Estimates for ideal, clean interfaces

| formula | method | work of separation [J m⁻²] |
|---|---|---|
| AlN (0001)A with a ZnO (0001)A overlayer | surrogate r2SCAN+rVV10 | 3.3 |
| CoAsS (120) with a Sb2Se3 (100) overlayer | surrogate r2SCAN+rVV10 | 0.6 |